# Machine-learning estimates for possibly hypothetical materials (not calculations)

* monoclinic TiBa$_{2}$SiP$_{4}$ (C2/m): ML-HSE06 estimated band gap 0.6 eV
* P4/mmm NbIr(101) on F-43m BeS(110): ML-r²SCAN+rVV10 with HSE06 band edges (remark: this method failed a lab check) electron barrier 1.5 eV
* tetragonal thallium aluminum sulfide (TlAlS$_{2}$) (I$\bar{4}$2d): ML-r²SCAN electronic permittivity by r2SCAN 6.0
* cubic CaS (calcium sulphide) (Fm$\bar{3}$m), sulfur-site nitrogen, under the most favorable growth conditions for the defect: ML-r²SCAN with HSE06 band edges (remark: further charges may be stable) formation energy with Fermi level in mid gap 1.4 eV